Properties predicted by machine learning for materials that may not exist (not first-principles results)

| Compound | Theory | Remark | Predicted Tauc bandgap E_g [eV] |
|---|---|---|---|
| a-Ba-Ti-Ta-O (cation ratio Ba:Ti:Ta = 71:19:10) | ML-r²SCAN with HSE06's shift | a learned potential made the glass; this method failed a lab check | 4.5 |
| amorphous Sb19As21Ge10Al50 | ML-r²SCAN with HSE06's shift | a learned potential made the glass; this method failed a lab check | 1.4 |
| amorphous B-doped Nb2O5 (20 cation % B) | ML-r²SCAN with HSE06's shift | a learned potential made the glass; this method failed a lab check | 4.2 |
| amorphous indium-aluminum-germanium-sulfur (32 at.% In, 15 at.% Al, 37 at.% Ge and 16 at.% S) | ML-r²SCAN with HSE06's shift | a learned potential made the glass; this method failed a lab check | 0.6 |
| amorphous Fe51Al25Ti24 oxide | ML-r²SCAN with HSE06's shift | a learned potential made the glass; this method failed a lab check | 4.0 |
| a-Zr33.5Y5.9O30.3N30.3 | ML-r²SCAN with HSE06's shift | a learned potential made the glass; this method failed a lab check | 3.0 |
| amorphous Si68Cu32 oxynitride with 90% N | ML-r²SCAN with HSE06's shift | a learned potential made the glass; this method failed a lab check | 3.7 |
| amorphous tantalum-tellurium-selenium (14 at.% Ta, 35 at.% Te and 51 at.% Se) | ML-r²SCAN with HSE06's shift | a learned potential made the glass; this method failed a lab check | 1.0 |